Surrogate-model predictions

{"compound": "KPrTe2(0001) on top of Sr2NI(10-14)", "method": "ML-r2SCAN+rVV10", "W_sep [J/m²]": 0.37}
{"compound": "TiSi(210) on top of TiGe2(111)", "method": "ML-r2SCAN+rVV10", "W_sep [J/m²]": 2.45}
{"compound": "Pb(111) on top of Y2Si2O7(010)", "method": "ML-r2SCAN+rVV10", "remark": "this method failed a lab check: work of separation", "W_sep [J/m²]": 0.72}
{"compound": "Nb3Ge(110) on top of Ni(100)", "method": "ML-r2SCAN+rVV10", "W_sep [J/m²]": 4.54}
{"compound": "Ru(0001) deposited on Al-terminated Ti3AlC2(0001)", "method": "ML-r2SCAN+rVV10", "remark": "this method has passed no lab check, and failed one on pairs that react", "W_sep [J/m²]": 4.5}
{"compound": "ScPd3(100) on top of CrSb(10-10)", "method": "ML-r2SCAN+rVV10", "W_sep [J/m²]": 2.33}
{"compound": "Zr3Te(110) on top of SrTiO3(110)", "method": "ML-r2SCAN+rVV10", "remark": "this method failed a lab check: work of separation", "W_sep [J/m²]": 2.5}
{"compound": "P63/mmc Pt2Si3(10-10) on Pm-3m TiIr3(100)", "method": "ML-r2SCAN+rVV10", "W_sep [J/m²]": 4.32}
{"compound": "P63/mcm Hf5Ge3(0001) on R-3c FeBO3(0001)", "method": "ML-r2SCAN+rVV10", "remark": "this method failed a lab check: work of separation", "W_sep [J/m²]": 2.82}
{"compound": "Fd-3m HfW2(110) on R-3m RbNdSe2(10-14)", "method": "ML-r2SCAN+rVV10", "remark": "this method failed a lab check: work of separation", "W_sep [J/m²]": 1.7}
{"compound": "MgAu(100) on top of CaZn2As2(10-11)", "method": "ML-r2SCAN+rVV10", "remark": "this method failed a lab check: work of separation", "W_sep [J/m²]": 1.11}
{"compound": "Au(111) on top of V2AlC(0001)", "method": "ML-r2SCAN+rVV10", "W_sep [J/m²]": 4.35}
{"compound": "Pd(111) on top of FePd(001)", "method": "ML-r2SCAN+rVV10", "W_sep [J/m²]": 4.49}
{"compound": "NiAl(110) deposited on WSi2(110)", "method": "ML-r2SCAN+rVV10", "remark": "this method has passed no lab check, and failed one on pairs that react", "W_sep [J/m²]": 3.42}
{"compound": "NiAl(110) on HfN(110) (rock salt structure)", "method": "ML-r2SCAN+rVV10", "remark": "this method has passed no lab check, and failed one on pairs that react", "W_sep [J/m²]": 3.05}
{"compound": "Zn(0001) on Nb2C(01−12) (anti-CdI2 structure)", "method": "ML-r2SCAN+rVV10", "remark": "this method has passed no lab check, and failed one on pairs that react", "W_sep [J/m²]": 2.85}